# A fitted model's guesses for materials that may not exist (not calculations)

Calculations on Cr₄C₂SbTe (space group P-6m2, hexagonal) with ML-r2SCAN yield a mean interband ε2 from 800 to 2500 nm of 34.4. With ML-r2SCAN, we obtain for Mg₆PtAl (space group I4/mmm, tetragonal) a mean interband ε2 from 800 to 2500 nm of 55.6. With ML-r2SCAN, we obtain for Zn₄MoN₄ (space group P2₁/c, monoclinic) a mean interband ε2 from 800 to 2500 nm of 5.8. With ML-r2SCAN+rVV10, we obtain for La₂TiS (space group R-3m, rhombohedral) a mean interband ε2 from 800 to 2500 nm of 37.2. Calculations on Zn₅VPt₄ (space group P4/mmm, tetragonal) with ML-r2SCAN yield a mean interband ε2 from 800 to 2500 nm of 47.3. With ML-r2SCAN, we obtain for SrMg₆Sn₆ (space group I422, tetragonal) a mean interband ε2 from 800 to 2500 nm of 40.4. Calculations on Zr₃TiSn (space group P2₁/c, monoclinic) with ML-r2SCAN yield a mean interband ε2 from 800 to 2500 nm of 46.8. With ML-r2SCAN, we obtain for Pb₃ZrIr₁₂ (space group P4/mmm, tetragonal) a mean interband ε2 from 800 to 2500 nm of 50.8.